Surrogate-model predictions

polar orthorhombic hafnium(IV) oxide in Pca21, #29, carbon–indium defect pair (C_O–In_Hf) by estimated hybrid DFT (HSE06) => pair binding energy ((C_O-In_Hf)[3+] from C_O[4+] + In_Hf[-], positive if bound) 1.41 eV
monoclinic ZrO2 in P21/c, Ca on Zr's site next to a vacancy of Zr by estimated hybrid DFT (HSE06) => pair binding energy ((Ca_Zr-V_Zr)[6-] from Ca_Zr[2-] + V_Zr[4-], positive if bound) -1.05 eV